Machine-learning estimates, not calculations

{"compound": "polar orthorhombic HfO2", "space_group": "Pca21", "system": "sulfur in place of one oxygen atom beside substitutional lutetium on the hafnium sublattice", "method": "estimated HSE06", "remark": "shallow levels aren't counted", "-1/-2 level, VBM-referenced [eV]": 5.89}
{"compound": "m-ZrO2", "system": "substitutional lanthanum impurity at the zirconium site next to a vanadium interstitial", "method": "ML-predicted HSE06 hybrid DFT", "remark": "shallow levels aren't counted", "(-1/-2) level relative to the valence band maximum [eV]": 4.99}